Surrogate-model predictions

Calculations on MoGe2(101) on TaS3(10-2) with ML-estimated r2SCAN+rVV10 yield an ideal work of separation of 1.29 J/m².
With ML-estimated r2SCAN+rVV10, we obtain for ThP(100) on MnAl(001) an ideal work of separation of 2.45 J/m².